Learned estimates of DFT results for materials that may not exist (not first-principles results).

We ran ML-r2SCAN+rVV10 with HSE06 band edges on orthorhombic CaSO4 (100)/tetragonal Ba2ZnN2 (001) and found that its valence band lineup (CaSO4 measured from Ba2ZnN2) is -5.94 eV.
We ran ML-r2SCAN+rVV10 with HSE06 band edges on R-3m Sr3V2O8(0001) on F-43m YPtSb(100), fit 3 and found that its valence band lineup (Sr3V2O8 measured from YPtSb) is -4.58 eV.
We ran ML-r2SCAN+rVV10 with HSE06 band edges on cubic C (110)/orthorhombic Bi2SiO5 (110) and found that its valence band lineup (C measured from Bi2SiO5) is 0.59 eV.
When P63mc CdBr2(0001) [4H polytype] on R-3m AgScO2(0001) is calculated with ML-r2SCAN+rVV10 with HSE06 band edges, the valence band lineup (CdBr2 measured from AgScO2) is -3.33 eV.
When trigonal SnS2 (0001)/orthorhombic AlInN2 (110) [wurtzite (10-10)] is calculated with ML-r2SCAN+rVV10 with HSE06 band edges, the valence band lineup (SnS2 measured from AlInN2) is -1.14 eV.
When Fd-3m Ag2MoO4(111) on C2/c Ta2O5(111) is calculated with ML-r2SCAN+rVV10 with HSE06 band edges, the valence band lineup (Ag2MoO4 measured from Ta2O5) is 1.08 eV.
When cubic SrSe (100)/cubic Rb2Se (111) is calculated with ML-r2SCAN+rVV10 with HSE06 band edges, the valence band lineup (SrSe measured from Rb2Se) is -0.15 eV.
We ran ML-r2SCAN+rVV10 with HSE06 band edges on tetragonal LaOCl (001)/cubic Ge (111), fit 2 and found that its valence band lineup (LaOCl measured from Ge) is -3.32 eV.
We ran ML-r2SCAN+rVV10 with HSE06 band edges on cubic CsBr (110)/monoclinic Gd3BiO3 (100) (remark: 4f levels left out) and found that its valence band lineup (CsBr measured from Gd3BiO3) is -5.07 eV.
When orthorhombic MgB4 (100)/monoclinic LuNbO4 (110) is calculated with ML-r2SCAN+rVV10 with HSE06 band edges, the valence band lineup (MgB4 measured from LuNbO4) is 4.58 eV.
We ran ML-r2SCAN+rVV10 with HSE06 band edges on α-CaF2 (110)/B1 MgO (100) and found that its valence band lineup (CaF2 measured from MgO) is -3.29 eV.
We ran ML-r2SCAN+rVV10 with HSE06 band edges on tetragonal PbClF (001)/hexagonal MoTe2 (0001) and found that its valence band lineup (PbClF measured from MoTe2) is -2.96 eV.
When rhombohedral Bi2Se3 (0001)/tetragonal AgGaS2 (110) is calculated with ML-r2SCAN+rVV10 with HSE06 band edges, the valence band lineup (Bi2Se3 measured from AgGaS2) is 0.35 eV.
When hexagonal WS2 (0001)/hexagonal BeO (10-10), fit 2 is calculated with ML-r2SCAN+rVV10 with HSE06 band edges, the valence band lineup (WS2 measured from BeO) is 2.95 eV.
We ran ML-r2SCAN+rVV10 with HSE06 band edges on C2/c Li3TaO4(001) on Cmcm TlI(010) and found that its valence band lineup (Li3TaO4 measured from TlI) is -2.43 eV.
When I41/a BaWO4(101) on P21/c La2SiO5(010) is calculated with ML-r2SCAN+rVV10 with HSE06 band edges, the valence band lineup (BaWO4 measured from La2SiO5) is -0.80 eV.
When orthorhombic Sb2S3 (101)/orthorhombic BaBr2 (101) is calculated with ML-r2SCAN+rVV10 with HSE06 band edges, the valence band lineup (Sb2S3 measured from BaBr2) is 1.17 eV.
When InSe (0001) [P6_3/mmc]/orthorhombic Si2N2O (110) is calculated with ML-r2SCAN+rVV10 with HSE06 band edges, the valence band lineup (InSe measured from Si2N2O) is 1.10 eV.
We ran ML-r2SCAN+rVV10 with HSE06 band edges on trigonal HfS2 (0001)/cuprite Cu2O (111), fit 2 and found that its valence band lineup (HfS2 measured from Cu2O) is -0.75 eV.
We ran ML-r2SCAN+rVV10 with HSE06 band edges on monoclinic Pb2O3 (100)/trigonal Te (10-10) and found that its valence band lineup (Pb2O3 measured from Te) is -1.52 eV.
We ran ML-r2SCAN+rVV10 with HSE06 band edges on P4/nmm ThOS(001) on Cmcm BaZnOS(010) and found that its valence band lineup (ThOS measured from BaZnOS) is 0.03 eV.
When monoclinic V2O5 (001)/orthorhombic Sr3As4 (010) is calculated with ML-r2SCAN+rVV10 with HSE06 band edges, the valence band lineup (V2O5 measured from Sr3As4) is -2.22 eV.
We ran ML-r2SCAN+rVV10 with HSE06 band edges on tetragonal Sr4P2O (110)/hexagonal LaBr3 (10-10) and found that its valence band lineup (Sr4P2O measured from LaBr3) is 3.49 eV.
When tetragonal ZnF2 (101)/orthorhombic ZnGeN2 (010) is calculated with ML-r2SCAN+rVV10 with HSE06 band edges, the valence band lineup (ZnF2 measured from ZnGeN2) is -2.34 eV.